(10-10)-oriented HfFeGe surface [No. 174] by ML-r2SCAN → E_vac − E_F 4.1 eV